# ML estimates for known or invented materials

With ML-r2SCAN+rVV10, we obtain for glassy 73In2O3–17Y2O3–10Ga2O3 (mol%) (remark: a learned potential made the glass) an elastic modulus (E) of 109 GPa.
Calculations on the Ti-terminated 211 MAX-type Ti2AlC(0001)/Cu(111) interface with ML-r2SCAN+rVV10 (remark: this method failed a lab check) yield an ideal work of separation of 4.30 J/m2.